## a-Sr0.54Si0.36Ti0.1O1.46
ML-HSE06 results
remark: a learned potential made the glass
predicted gap with tail states: 4.88 eV

## a-AlSiScOxNy (Al:Si:Sc = 42:35:23, O:N = 79:21)
ML-r2SCAN results
remark: a learned potential made the glass
predicted gap with tail states: 3.32 eV

## amorphous Sb37As6Te57
ML-HSE06 results
remark: a learned potential made the glass
predicted gap without tail states: 1.21 eV

## a-SiAlYOxNy (Si:Al:Y = 47:38:15, O:N = 64:36)
ML-r2SCAN results
remark: a learned potential made the glass
predicted gap with tail states: 3.45 eV

## amorphous Si60Mg36Ti4 oxynitride with 23% N
ML-HSE06 results
remark: a learned potential made the glass
predicted gap with tail states: 3.83 eV

## a-As0.36Se0.35S0.29
ML-r2SCAN+D3 results
remark: a learned potential made the glass
predicted gap without tail states: 1.83 eV

## a-Ga0.38Te0.62
ML-HSE06 results
remark: a learned potential made the glass
predicted gap without tail states: 1.65 eV

## a-Si0.47Y0.3Al0.23O1.735
ML-r2SCAN results
remark: a learned potential made the glass
predicted gap with tail states: 4.63 eV

## a-Al0.47La0.27Ta0.26O1.76
ML-r2SCAN results
remark: a learned potential made the glass
predicted gap with tail states: 4.11 eV

## amorphous Al62Sr19Sb11Ti8 oxide
ML-r2SCAN results
remark: a learned potential made the glass
predicted gap with tail states: 3.56 eV

## a-SiScSrOxNy (Si:Sc:Sr = 57:35:8, O:N = 81:19)
ML-r2SCAN results
remark: a learned potential made the glass
predicted gap with tail states: 3.45 eV

## amorphous Sb92Y8 oxynitride with 9% N
ML-HSE06 results
remark: a learned potential made the glass
predicted gap with tail states: 3.01 eV

## amorphous Y44Ga31Al25 oxide
ML-HSE06 results
remark: a learned potential made the glass
predicted gap with tail states: 4.83 eV

## amorphous Si55Al45 oxynitride with 34% N
ML-r2SCAN results
remark: a learned potential made the glass
predicted gap with tail states: 3.54 eV

## a-Ga0.19Si0.17Te0.64
ML-HSE06 results
remark: a learned potential made the glass
predicted gap without tail states: 1.65 eV

## a-SiTiOxNy (Si:Ti = 84:16, O:N = 88:12)
ML-r2SCAN results
remark: a learned potential made the glass
predicted gap with tail states: 2.45 eV

## amorphous Si16Ge4Te61S19
ML-HSE06 results
remark: a learned potential made the glass
predicted gap without tail states: 1.62 eV

## amorphous Ge10Si10Se80
ML-HSE06 results
remark: a learned potential made the glass
predicted gap without tail states: 2.43 eV

## a-Si0.32As0.16Te0.29Se0.23
ML-HSE06 results
remark: a learned potential made the glass
predicted gap without tail states: 2.02 eV

## a-MgSiTiOxNy (Mg:Si:Ti = 47:41:12, O:N = 78:22)
ML-HSE06 results
remark: a learned potential made the glass
predicted gap with tail states: 3.68 eV

## amorphous Si85Ta10Al5 oxynitride with 39% N
ML-r2SCAN results
remark: a learned potential made the glass
predicted gap with tail states: 2.49 eV

## amorphous Sb15Ge10Ga8Se67
ML-r2SCAN+D3 results
remark: a learned potential made the glass
predicted gap without tail states: 1.55 eV

## a-SiAlOxNy (Si:Al = 52:48, O:N = 62:38)
ML-HSE06 results
remark: a learned potential made the glass
predicted gap with tail states: 4.38 eV

## a-Ge0.45As0.1Te0.45
ML-HSE06 results
remark: a learned potential made the glass
predicted gap without tail states: 1.25 eV